Surrogate-model predictions

With ML-estimated DFT-r2SCAN, we obtain for Pd migration by the interstitial mechanism in AlAs (F-43m) (zinc-blende, charge 0) a migration barrier of 0.41 eV.

With ML-estimated DFT-r2SCAN, we obtain for ruthenium hopping between interstitial positions in orthorhombic disilicon dinitride oxide (Cmc21) (q=+2) a migration barrier of 0.82 eV.

Calculations on Sb migration by the interstitial mechanism in YOF (R-3m) (rhombohedral, charge +3) with ML-estimated DFT-r2SCAN yield a migration barrier of 2.11 eV.

Calculations on the indium–vacancy pair moving on the hafnium sublattice in polar orthorhombic hafnia (Pca21) (q=-5) with estimated DFT-r2SCAN yield a migration barrier of 2.36 eV.

Calculations on Pd migration by the interstitial mechanism in Y2O3 (Ia-3) (bixbyite, charge +1) with ML-estimated DFT-HSE06 yield a migration barrier of 0.95 eV.

With ML-estimated DFT-r2SCAN, we obtain for I migration by the vacancy mechanism in W (Im-3m) (bcc, on W's site, paired with a vacancy of W) a migration barrier of 2.2 eV.

Calculations on strontium hopping between interstitial positions in zinc selenide (ZnSe) (q=+2) with estimated DFT-r2SCAN yield a migration barrier of 1.24 eV.

With ML-DFT-r2SCAN, we obtain for rhenium hopping between interstitial positions in corundum aluminum oxide (R-3c) (q=+2) a migration barrier of 3.49 eV.